Predictions of a model fitted to DFT for possibly hypothetical materials

We ran ML-r²SCAN on a (011)-oriented NiP2Se6 surface (P21/c) and found that its ionization energy is 5.62 eV.
We ran ML-r2SCAN+rVV10 on a (001)-oriented C13H11CuN3O2S surface (P-1) and found that its ionization energy is 5.09 eV.
When a (100)-oriented CoHfF6 surface (Fm-3m) is calculated with ML-r²SCAN, the ionization energy is 6.69 eV.
We ran ML-r2SCAN+rVV10 on a (011)-oriented BaAu2GeSe4 surface (C2221) and found that its ionization energy is 5.68 eV.
We ran ML-r2SCAN+rVV10 on a (0001)-oriented BiAl3S3 surface (R-3m) and found that its ionization energy is 5.25 eV.
When a (10-11)-oriented Tl6TeS2 surface (P31m) is calculated with ML-r²SCAN, the ionization energy is 4.32 eV.
When a (01-12)-oriented lutetium sulfide surface (P3121) is calculated with ML-r²SCAN, the ionization energy is 5.83 eV.
We ran ML-r2SCAN+rVV10 on the (102) surface of CaLa2CdSb2O2 (P4/nmm) and found that its ionization energy is 3.29 eV.